Surrogate-model predictions

| Formula | Functional | Remark | Work of interfacial separation [J/m2] |
|---|---|---|---|
| film of fcc Pt(111) on matlockite-type PbBrF(001) | surrogate r2SCAN+rVV10 | this method failed a lab check: work of separation | 0.67 |
| film of fcc Ac(111) on cubic Ar(111) | surrogate r2SCAN+rVV10 | this method failed a lab check: work of separation | 0.09 |
| film of orthorhombic SrRuO<sub>3</sub>(100) on cubic KBr(110) | surrogate r2SCAN+rVV10 | this method failed a lab check: work of separation | 0.53 |
| film of CsCl-type HoHg(111) on hexagonal Dy(10-10) | surrogate r2SCAN+rVV10 | - | 2.31 |
| film of fcc Cu(110) on hexagonal BaAg<sub>5</sub>(11-21) | surrogate r2SCAN+rVV10 | - | 2.18 |
| film of trigonal Ni<sub>2</sub>In<sub>3</sub>(0001) on cubic Nb<sub>3</sub>Sn(100) | surrogate r2SCAN+rVV10 | - | 2.86 |
| film of L10 MnPt(101) on hexagonal Ho(0001) | surrogate r2SCAN+rVV10 | - | 3.39 |
| film of rhombohedral Ti<sub>8</sub>C<sub>5</sub>(01-12) on cubic TmMg(100) | surrogate r2SCAN+rVV10 | - | 2.36 |